| crystal | symmetry | method | T_lum (film thickness 10 nm) [%] |
|---|---|---|---|
| W2CTe2 | R-3m | ML-r²SCAN+rVV10 | 31.2 |
| Ag10Co4Ga2Mg | I-4, no. 82 | ML-r2SCAN | 27.4 |
| Rh2PtBi6La15 | C2/m, no. 12 | ML-r²SCAN+rVV10 | 35.8 |
| Rh5Pd4 | Pm, no. 6 | ML-r2SCAN | 14.1 |